| Formula | Space group | Case | Method | Work function Φ [eV] |
|---|---|---|---|---|
| Y12Ru3Pb3Au | I41/amd | (0 0 1) slab | ML-LDA | 3.62 |
| Ni2IrB2 | Pnnm | (2 2 1) slab | ML-r2SCAN | 5.24 |
| Ba2Ag6Ge3 | I4/mmm | (1 0 0) slab | ML-r2SCAN | 3.51 |
| Cr2RhPt2 | I4/mmm | (112) surface | ML-r2SCAN | 4.54 |
| CsSc2Sn2Te2 | P-3m1 | (0001) slab | ML-r2SCAN | 1.36 |
| Cr3SiB2 | P2/m | (1 0 1) slab | ML-r2SCAN | 4.81 |
| MgRh4Au4 | I4/mmm | (1 1 4) slab | ML-r2SCAN | 4.94 |
| BaSi3 | I4/mmm | (3 0 1) slab | ML-r2SCAN | 3.11 |
| Fe5Co4Si | Cmmm | (0 1 0) slab | ML-r2SCAN | 4.85 |
| MnSn | Pnma | (2 1 0) slab | ML-r2SCAN | 4.24 |
| Tc3Ni4Ge | I4/mmm | (1 1 4) slab | ML-r2SCAN | 4.93 |
| YRuBeNi | F-43m | (1 1 0) slab | ML-PBEsol | 3.50 |